Co2MnAl (110) on top of CdCr2O4 (110) [Fd-3m] | ML-r2SCAN+rVV10 with HSE06 band edges (remark: this method failed a lab check) | n-type Schottky barrier: 1.68 eV
ScS (100) on top of Ge (110) | ML-r2SCAN+rVV10 with HSE06 band edges (remark: this method failed a lab check) | n-type Schottky barrier: 0.97 eV
Ag (110) on top of BaCu4S3 (010) | ML-r2SCAN+rVV10 with HSE06 band edges (remark: this method failed a lab check) | n-type Schottky barrier: 0.10 eV
YRh2 (111) on top of SnNb2O6 (100) | ML-r2SCAN+rVV10 with HSE06 band edges (remark: this method failed a lab check) | n-type Schottky barrier: 0.32 eV
Mo3Ge (110) on top of BaTe (100) | ML-r2SCAN+rVV10 with HSE06 band edges (remark: this method failed a lab check) | n-type Schottky barrier: 0.22 eV
Sb2Te (0001) on top of cubic ZrO2 (110) | ML-r2SCAN+rVV10 with HSE06 band edges (remark: this method failed a lab check) | n-type Schottky barrier: 2.56 eV
Ag (110) on top of CuScS2 (11-20) | ML-r2SCAN+rVV10 with HSE06 band edges (remark: this method failed a lab check) | n-type Schottky barrier: 0.72 eV
TiAl3 (001) on top of Li2O (111) | ML-r2SCAN+rVV10 with HSE06 band edges (remark: this method failed a lab check) | n-type Schottky barrier: 3.02 eV
ScAs (100) on top of orthorhombic BaTiO3 (100) | ML-r2SCAN+rVV10 with HSE06 band edges (remark: this method failed a lab check) | n-type Schottky barrier: 0.27 eV
Pa (110) on top of LiI (111) | ML-r2SCAN+rVV10 with HSE06 band edges (remark: this method failed a lab check) | n-type Schottky barrier: 1.83 eV
Ta5Si3 (101) on top of Li3Sb (110), coincidence cell 2 | ML-r2SCAN+rVV10 with HSE06 band edges (remark: this method failed a lab check) | n-type Schottky barrier: 0.45 eV
P4/nmm ZrSiS(001) on Fm-3m K2Pt(111) | ML-r2SCAN+rVV10 with HSE06 band edges (remark: this method failed a lab check) | n-type Schottky barrier: 1.73 eV
TiTe2 (0001) on top of OsAl2 (001) | ML-r2SCAN+rVV10 with HSE06 band edges (remark: this method failed a lab check) | n-type Schottky barrier: 0.55 eV
Ti5Si3 (10-10) on top of cubic C (100), coincidence cell 4 | ML-r2SCAN+rVV10 with HSE06 band edges (remark: this method failed a lab check) | n-type Schottky barrier: 4.19 eV
Ni2Si (100) on top of ThO2 (110), coincidence cell 2 | ML-r2SCAN+rVV10 with HSE06 band edges (remark: this method failed a lab check) | n-type Schottky barrier: 2.42 eV
V3B4 (110) on top of FeF2 (110) | ML-r2SCAN+rVV10 with HSE06 band edges (remark: this method failed a lab check) | n-type Schottky barrier: 2.19 eV
Hf5Si3 (10-11) on top of KN3 (001) | ML-r2SCAN+rVV10 with HSE06 band edges (remark: this method failed a lab check) | n-type Schottky barrier: 2.54 eV
Rh (100) on top of ScNbO4 (010) | ML-r2SCAN+rVV10 with HSE06 band edges (remark: this method failed a lab check) | n-type Schottky barrier: 1.45 eV
Pm-3m NdB6(111) on Fm-3m KH(100) | ML-r2SCAN+rVV10 with HSE06 band edges (remark: this method failed a lab check; 4f levels left out) | n-type Schottky barrier: 1.54 eV
1T'-MoTe2 (001) on top of SnSe (010) [Cmcm] | ML-r2SCAN+rVV10 with HSE06 band edges (remark: this method failed a lab check) | n-type Schottky barrier: 0.56 eV
Ni3Se2 (01-12) on top of BiGaO3 (001) | ML-r2SCAN+rVV10 with HSE06 band edges (remark: this method failed a lab check) | n-type Schottky barrier: 0.69 eV
NbSi2 (10-10) on top of HfPdSn (100) | ML-r2SCAN+rVV10 with HSE06 band edges (remark: this method failed a lab check) | n-type Schottky barrier: 0.19 eV
V2AlC (0001) on top of Ba2ZrO4 (110) | ML-r2SCAN+rVV10 with HSE06 band edges (remark: this method failed a lab check) | n-type Schottky barrier: 0.54 eV
Pm-3m CoGa(110) on P4/nmm LiOH(001) | ML-r2SCAN+rVV10 with HSE06 band edges (remark: this method failed a lab check) | n-type Schottky barrier: 4.06 eV